Learned estimates of DFT results (not calculations)

| compound | theory | result |
|---|---|---|
| tin monoxide (001)/SrAu2O4(110) | ML-r2SCAN+rVV10 with HSE06 band edges | band offset CBM(SnO) − CBM(SrAu2O4) -1.15 eV |
| Cmc21 BaZnF4(010) on P4mm SrRuO3(100) | ML-r2SCAN+rVV10 with HSE06 band edges | band offset CBM(BaZnF4) − CBM(SrRuO3) 1.70 eV |